## R$\bar{3}$c LaAlO$_3$ (11$\bar{2}$0)/C2/c BiVO$_4$ (010)
ML-r2SCAN+rVV10 with HSE06 band edges results
valence-band edge of LaAlO$_3$ above that of BiVO$_4$: 0.0 eV

## P4/nmm SmSF(001) on P-31m BaSb2O6(11-20)
ML-r2SCAN+rVV10 with HSE06 band edges results
remark: 4f levels left out
valence-band edge of SmSF above that of BaSb$_2$O$_6$: 2.2 eV

## Pnnm RuSb$_2$ (010)/P2$_1$/c As$_2$Se$_3$ (010)
ML-r2SCAN+rVV10 with HSE06 band edges results
valence-band edge of RuSb$_2$ above that of As$_2$Se$_3$: 0.4 eV

## I4mm Pb2ZrTiO6(110) [perovskite (100)] on Pnma SrH2(100)
ML-r2SCAN+rVV10 with HSE06 band edges results
valence-band edge of Pb$_2$ZrTiO$_6$ above that of SrH$_2$: -0.7 eV

## Fd$\bar{3}$m La$_2$Zr$_2$O$_7$ (110)/Pm$\bar{3}$m K$_3$AuO (100), coincidence cell 2
ML-r2SCAN+rVV10 with HSE06 band edges results
valence-band edge of La$_2$Zr$_2$O$_7$ above that of K$_3$AuO: -2.7 eV

## P4/nmm PbClF (001)/P4/mbm RbAlF$_4$ (100)
ML-r2SCAN+rVV10 with HSE06 band edges results
valence-band edge of PbClF above that of RbAlF$_4$: 2.0 eV

## P6$_3$/mmc BN (0001)/C2/c SrSiO$_3$ (11$\bar{1}$)
ML-r2SCAN+rVV10 with HSE06 band edges results
valence-band edge of BN above that of SrSiO$_3$: 1.8 eV

## P63mc AlN(10-10) on F-43m GaAs(111)B, fit 2
ML-r2SCAN+rVV10 with HSE06 band edges results
valence-band edge of AlN above that of GaAs: -2.2 eV

## Pna2$_1$ BeSiN$_2$ (010)/Cmcm InPO$_4$ (010)
ML-r2SCAN+rVV10 with HSE06 band edges results
valence-band edge of BeSiN$_2$ above that of InPO$_4$: 0.9 eV

## F$\bar{4}$3m AlAs (111)A/R$\bar{3}$m Bi$_2$Te$_2$S (0001)
ML-r2SCAN+rVV10 with HSE06 band edges results
valence-band edge of AlAs above that of Bi$_2$Te$_2$S: 0.6 eV

## Pmc21 AlInN2(010) [wurtzite (10-10)] on I41/amd TiO2(112)
ML-r2SCAN+rVV10 with HSE06 band edges results
valence-band edge of AlInN$_2$ above that of TiO$_2$: 1.7 eV

## I$\bar{4}$2m Cu$_2$CdGeTe$_4$ (001)/P6$_3$mc MgTe (11$\bar{2}$0)
ML-r2SCAN+rVV10 with HSE06 band edges results
valence-band edge of Cu$_2$CdGeTe$_4$ above that of MgTe: 1.1 eV